Output of a DFT surrogate (not first-principles results).

formula, space group, method, "abs. cross section per particle volume (small sphere in water, 700–1350 nm) [μm²/μm³]"
monoclinic Mg12IrPtAu4, Pm, ML-r2SCAN meta-GGA, 3.35
rhombohedral PtSbTe3, R-3m, ML-r2SCAN meta-GGA, 4.31
cubic BaTi2Al20, Fd-3m, ML-r2SCAN meta-GGA, 2.33
ZnNbPtCu, F-43m, ML-r2SCAN meta-GGA, 2.24
tetragonal Ca2RhPt3Sb4, P-4m2, ML-r2SCAN meta-GGA, 7.13
RhPd9Cu2, P4/mmm, ML-r2SCAN meta-GGA, 2.73
tetragonal Mg2RuAl8, P4/mmm, ML-r2SCAN meta-GGA, 2.78
tetragonal La4Nb2Co8Si3Ni3, I4/mmm, ML-r2SCAN meta-GGA, 4.09